Compound	Symmetry	System	Theory	Remark	Result
CaYGaGeO6	P21	(100) surface, from the bulk band edges	ML-HSE	-	E_vac − E_VBM 7.99 eV
amorphous Sr₀.₆₆P₀.₁₈Al₀.₁₆O₁.₃₅	-	-	ML-r²SCAN with HSE06's shift	a learned potential made the glass; this method failed a lab check	predicted Tauc band gap 5.04 eV
Al(111) on Al-ended Ta2AlC(0001) (211 MAX structure)	-	-	ML-r²SCAN+rVV10	this method failed a lab check	work of separation 2.47 J/m^2
SrSeO₃	#5	-	ML-r²SCAN	-	effective mass of holes 4.7 m_0
Ba2SiO4	I4/mmm	interstitial Si, in the growth that favours it most	ML-r²SCAN with HSE06 band edges	further charges may be stable	formation energy with the Fermi level at midgap 3.36 eV
Y₆Zn₅Bi	#71	-	ML-r²SCAN	-	heat of formation -0.47 eV/atom
cubic aluminum phosphide (100)/cubic magnesium stannide (111)	-	-	ML-r²SCAN+rVV10 with HSE06 band edges	-	valence band offset ΔEv (positive if lower in Mg₂Sn) -1.54 eV
KCdInP₂	#1	-	ML-r²SCAN	-	heat of formation -0.44 eV/atom
trigonal MgAl₂C₂(10-11)/orthorhombic palladium monogermanide (011) interface	-	-	ML-r²SCAN+rVV10	this method failed a lab check	work of separation 1.52 J/m^2
cubic nickel(100)/orthorhombic tin tungstate (010) interface	-	-	ML-r²SCAN+rVV10	this method failed a lab check	work of separation 1.37 J/m^2
Tl₃ErSe₃	#148	Se diffusing interstitially, path: the easiest	ML-HSE06 on a learned potential's paths	-	activation energy for migration 0.63 eV
Ni₅Au₄Ga₆	#139	-	ML-r²SCAN	-	bare plasma frequency ωpl 5.51 eV
Ba₃As₄	#43	vacancy-mediated Ba self-diffusion, path: the easiest	ML-HSE06 on a learned potential's paths	-	activation energy for migration 0.86 eV
amorphous Al50Sn42Li8 oxynitride with 28% N	-	-	ML-r²SCAN+rVV10	a learned potential made the glass	tensile modulus 139 GPa
NaLaPo₂	#166	-	ML-r²SCAN+rVV10	-	electron effective mass 0.53 m_0
Sr₃AlN₃	#62	-	ML-r²SCAN	-	electron effective mass 0.37 m_0
SrPtIn(101) surface	#62	-	ML-r²SCAN	-	E_surf 0.71 J/m^2
ScAg/cadmium telluride (001) Schottky contact	-	-	ML-r²SCAN with HSE06 band edges	this method failed a lab check	φBn 0.16 eV
Sn	#141	isolated Te impurity	ML-r²SCAN	-	ΔH_sol (elemental solute reference) -0.13 eV
CrCoNi₆O₉	#7	-	ML-r²SCAN+U	-	electron effective mass 5.1 m_0
rhodium(111)/aluminium diboride-type yttrium diboride (10−11)	-	-	ML-r²SCAN+rVV10	this method failed a lab check	work of separation 4.08 J/m^2
CoAl₂Se₄(010) surface	#33	-	ML-r²SCAN+rVV10	-	E_surf 0.61 J/m^2
Cu₂HgGeSeS₃	#8	Li_Hg	ML-r²SCAN with HSE06 band edges	further charges may be stable	ε(0/-) − Ev 0.03 eV
Pnma LaYO3(001) on Fd-3m Si(110)	-	-	ML-r²SCAN+rVV10	this method failed a lab check	work of separation 2.04 J/m^2
Mo₂Pd₃Pt₄	#12	V_Pt (q = 0), Pt-rich growth conditions	ML-r²SCAN	-	E_f 1.95 eV
amorphous Al₅₂Ca₁₂H₂₃P₁₃ (2.254 g/cc)	-	-	ML-r²SCAN	a learned potential made the glass	ε(0) 13.9
wurtzite-derived Zn₃MoN₄	-	V_N	ML-HSE	further charges may be stable	ε(0/-) − Ev 2.61 eV
amorphous Sn56W29Ag15 oxide	-	-	ML-r²SCAN+rVV10	a learned potential made the glass	tensile modulus 82 GPa
a-HfO₂/largely disordered Au₃Lu interface	-	-	ML-r²SCAN	a learned potential made the glass; this method failed a lab check	effective gate work function φm,eff 3.92 eV
Rb₂RhF₆	#164	-	ML-r²SCAN	-	heat of formation -2.47 eV/atom
NaHfO(PO₄)	#15	-	ML-r²SCAN	-	bulk modulus K 94 GPa
amorphous Bi₂₅Ge₃₇Se₃₈	-	-	ML-r²SCAN with HSE06's shift	a learned potential made the glass; this method failed a lab check	predicted Tauc band gap 0.62 eV